Machine-learning estimates, not calculations

{"formula": "Nb2GaC(0001) grown on LaRh(010)", "xc": "estimated r2SCAN+rVV10", "interface separation energy [J m-2]": 2.79}